Surrogate-model predictions

formula, theory, remark, work of separation W_sep [J/m2]
W (111) (Im-3m)/TbMg (110) (Pm-3m) interface, ML-r2SCAN+rVV10, -, 3.2
Ta(110) on LaGaO3(010) (orthorhombic perovskite structure), ML-r2SCAN+rVV10, this method failed a lab check: a work of adhesion's change between two substrates, 3.5